# ML estimates for possibly hypothetical materials

compound & symmetry & method & electronic DOS at the Fermi energy [per eV per atom] \\
\hline
Al8Ru & I4/mmm & ML-DFT-r2SCAN & 0.415 \\
monoclinic YIr2 & P2/m & ML-DFT-r2SCAN & 0.435 \\
rhombohedral Y2V3Al & R-3m & ML-DFT-r2SCAN & 0.75 \\
tetragonal Hf5Mn4O & P4/mmm & ML-DFT-r2SCAN & 0.644 \\
monoclinic Ta2Rh4Pt3 & C2/m & ML-DFT-r2SCAN & 0.83 \\
orthorhombic NiSi3Al5 & Pnma & ML-DFT-r2SCAN & 0.231 \\
trigonal ZrTeS & P3m1 & ML-r2SCAN+rVV10 & 0.0674 \\
monoclinic SrPdGa & P21/c & ML-DFT-r2SCAN & 0.373 \\
hexagonal Ca2Cu3Ge & P63/mmc & ML-DFT-r2SCAN & 0.393 \\
cubic Sr12Cu6P & Im-3 & ML-DFT-r2SCAN & 0.591 \\
tetragonal Ca2AuIn & P4/mmm & ML-DFT-r2SCAN & 0.511 \\
Y4ZrAsC2 & P-6m2 & ML-DFT-r2SCAN & 0.429 \\
rhombohedral Ag4GaP10 & R3m & ML-DFT-r2SCAN & 0.282 \\
TaScPt2 & P4/mmm & ML-DFT-r2SCAN & 0.650 \\
monoclinic Zn6AlSn & C2/m & ML-DFT-r2SCAN & 0.287 \\
trigonal DyMg2Rh3 & P-3m1 & ML-DFT-r2SCAN & 0.411 \\